These calculated values have been blurred a little, so none is exact

With approximate HSE06, we obtain for Al on La's site next to F on O's site in hexagonal La2O3 an association energy for Al_La(-1) + F_O(+1) → Al_La–F_O(0) of 0.36 eV.
With approximate HSE06, we obtain for the Si vacancy in orthorhombic Si2N2O (remark: the host may rearrange around v_Si(-2); v_Si can rearrange into a lower defect) a transition level for 0/-2 relative to the VBM of 2.04 eV.
Calculations on Ga on Hf's site next to Ti on Hf's site in HfZrO4 in Pc (an ordered alloy) with approximate HSE06 (remark: the host may rearrange around Ga_Hf–Ti_Hf(+1); the host may rearrange around Ga_Hf(+1)) yield an energy gain upon Ga_Hf(+1) + Ti_Hf(0) → Ga_Hf–Ti_Hf(+1) of 0.05 eV.
With approximate r2SCAN, we obtain for Al migration by the interstitial mechanism in ZnTe in F-43m (zinc-blende, charge +1) a migration energy (in all three dimensions) of 0.51 eV.
Calculations on a Mg_Hf substitution paired with a S_O substitution in monoclinic HfO2 in P21/c with approximate HSE06 yield a Fermi-level-dependent binding energy at mid-gap of 0.86 eV.
Calculations on the C_O-C_O complex in monoclinic Ga2O3 with approximate HSE06 yield a stabilization energy of the pair in C_O(0) + C_O(+1) → C_O–C_O(+1) of 3.13 eV.
With approximate HSE06, we obtain for Be occupying one Si site as a nearest neighbour of P substituting for C in 4H-SiC a thermodynamic charge transition level (0/-1) from the valence band of 0.62 eV.
With approximate HSE06, we obtain for B on Si's site next to N on Si's site in c-Si a pair binding energy at total charge -1 of 0.21 eV.
With approximate HSE06, we obtain for the Al_Si-V_O pair in alpha-quartz SiO2 in P3221 a binding energy, neutral complex from neutral partners of 2.03 eV.
Calculations on a single As atom replacing C with an interstitial C atom as its nearest neighbour in diamond with approximate HSE06 yield a complex binding energy, As_C(+1) + C_i(-1) → As_C–C_i(0) of 4.48 eV.
Calculations on Na on interstitial sites carrying total charge +1 in bulk 2H-WSe2 with approximate r2SCAN (remark: r2SCAN's barrier changed by -0.11 eV from the smaller supercell to the larger, so it may not be converged in the cell's size) yield an activation energy for migration (within the (0 0 1) plane) of 0.96 eV.
With approximate HSE06, we obtain for a single N interstitial as a nearest neighbour of Y at a site normally held by Al in wurtzite AlN a stabilization energy of the pair in Y_Al(+1) + N_i(+2) → Y_Al–N_i(+3) of 0.57 eV.